Estimated by a model fitted to DFT

{"formula": "trigonal Ta2N(10-10)/cubic Mo(110)", "xc": "ML-r2SCAN+rVV10", "work of interfacial separation [J m-2]": 4.43}
{"formula": "cubic YRh2(110)/SiC(110) [F-43m]", "xc": "ML-r2SCAN+rVV10", "remark": "this method failed a lab check: work of separation", "work of interfacial separation [J m-2]": 3.87}
{"formula": "tetragonal NbRu(110)/tetragonal K2PdCl4(111)", "xc": "ML-r2SCAN+rVV10", "remark": "this method failed a lab check: work of separation", "work of interfacial separation [J m-2]": 1.92}
{"formula": "hexagonal Cr2AlC(0001)/hexagonal WC(10-11)", "xc": "ML-r2SCAN+rVV10", "work of interfacial separation [J m-2]": 5.26}
{"formula": "tetragonal In(110)/tetragonal RbAlF4(001)", "xc": "ML-r2SCAN+rVV10", "remark": "this method failed a lab check: work of separation", "work of interfacial separation [J m-2]": 0.16}
{"formula": "orthorhombic Pd3Te2(021)/hexagonal Tl(10-10)", "xc": "ML-r2SCAN+rVV10", "work of interfacial separation [J m-2]": 1.42}
{"formula": "rhombohedral Ba3V2O8(0001)/orthorhombic SiS2(100)", "xc": "ML-r2SCAN+rVV10", "work of interfacial separation [J m-2]": 0.17}
{"formula": "hexagonal Ti2AlC(0001)/tetragonal TaP(103)", "xc": "ML-r2SCAN+rVV10", "work of interfacial separation [J m-2]": 4.25}
{"formula": "rhombohedral RbLaSe2(10-14)/cubic ZnTe(110)", "xc": "ML-r2SCAN+rVV10", "work of interfacial separation [J m-2]": 0.41}
{"formula": "cubic BaZrO3(110)/cubic Ca2Ta2O7(110)", "xc": "ML-r2SCAN+rVV10", "work of interfacial separation [J m-2]": 1.41}
{"formula": "tetragonal Dy2O2Te(101)/rhombohedral NaInS2(10-11)", "xc": "ML-r2SCAN+rVV10", "work of interfacial separation [J m-2]": 0.93}
{"formula": "TiSi2(010) [Cmcm]/orthorhombic ZnSiN2(010)", "xc": "ML-r2SCAN+rVV10", "remark": "this method failed a lab check: work of separation", "work of interfacial separation [J m-2]": 3.2}
{"formula": "tetragonal Sn(110)/orthorhombic Ni2Ge(101)", "xc": "ML-r2SCAN+rVV10", "work of interfacial separation [J m-2]": 2.19}
{"formula": "Pnnm Zr2Se(010) on P63mc ZnS(10-10)", "xc": "ML-r2SCAN+rVV10", "remark": "this method failed a lab check: work of separation", "work of interfacial separation [J m-2]": 1.78}
{"formula": "cubic Cu3TaS4(100)/tetragonal SnO(001)", "xc": "ML-r2SCAN+rVV10", "work of interfacial separation [J m-2]": 0.73}
{"formula": "rhombohedral CuAlO2(01-12)/cubic C(110)", "xc": "ML-r2SCAN+rVV10", "work of interfacial separation [J m-2]": 1.63}
{"formula": "cubic Yb(111)/tetragonal MnAl(001)", "xc": "ML-r2SCAN+rVV10", "work of interfacial separation [J m-2]": 2.28}
{"formula": "I-42d CuGaS2(110) on P21/c Ba2TiO4(10-1)", "xc": "ML-r2SCAN+rVV10", "work of interfacial separation [J m-2]": 1.19}
{"formula": "orthorhombic SrSn(001)/tetragonal CuAl2(110)", "xc": "ML-r2SCAN+rVV10", "work of interfacial separation [J m-2]": 1.29}
{"formula": "tetragonal CdSnP2(101)/trigonal Te(10-10)", "xc": "ML-r2SCAN+rVV10", "work of interfacial separation [J m-2]": 0.57}
{"formula": "tetragonal Pt3Ge(101)/orthorhombic FeP2(010)", "xc": "ML-r2SCAN+rVV10", "remark": "this method failed a lab check: work of separation", "work of interfacial separation [J m-2]": 2.86}
{"formula": "Pm-3m ThTe(111) on P4/mmm NbIr(101)", "xc": "ML-r2SCAN+rVV10", "work of interfacial separation [J m-2]": 3.14}
{"formula": "Ca(111) on ZrO2(−111) (baddeleyite structure)", "xc": "ML-r2SCAN+rVV10", "remark": "this method failed a lab check: a work of adhesion's change between two substrates", "work of separation (WoS) [J m-2]": 1.31}
{"formula": "monoclinic Pd5B2(201)/orthorhombic Na2PtO2(010)", "xc": "ML-r2SCAN+rVV10", "remark": "this method failed a lab check: work of separation", "work of interfacial separation [J m-2]": 1.39}
{"formula": "cubic Nb3Au(110)/tetragonal CuGaS2(110)", "xc": "ML-r2SCAN+rVV10", "remark": "this method failed a lab check: work of separation", "work of interfacial separation [J m-2]": 2.86}
{"formula": "orthorhombic LiC(101)/cubic Ca3SnO(100)", "xc": "ML-r2SCAN+rVV10", "work of interfacial separation [J m-2]": 0.89}
{"formula": "cubic Ir2P(111)/hexagonal BN(0001)", "xc": "ML-r2SCAN+rVV10", "remark": "this method failed a lab check: work of separation", "work of interfacial separation [J m-2]": 0.3}
{"formula": "cubic CoSi(100)/orthorhombic ZrSi(010)", "xc": "ML-r2SCAN+rVV10", "work of interfacial separation [J m-2]": 2.91}
{"formula": "orthorhombic FeSe2(101)/cubic CaS(100)", "xc": "ML-r2SCAN+rVV10", "work of interfacial separation [J m-2]": 0.6}
{"formula": "orthorhombic Nb3B4(001)/hexagonal Ti2GaN(10-10)", "xc": "ML-r2SCAN+rVV10", "work of interfacial separation [J m-2]": 3.26}
{"formula": "tetragonal IrO2(110)/cubic BP(110)", "xc": "ML-r2SCAN+rVV10", "remark": "this method failed a lab check: work of separation", "work of interfacial separation [J m-2]": 2.23}
{"formula": "orthorhombic Ag2BaSnS4(001)/tetragonal K2PtCl4(001)", "xc": "ML-r2SCAN+rVV10", "work of interfacial separation [J m-2]": 0.23}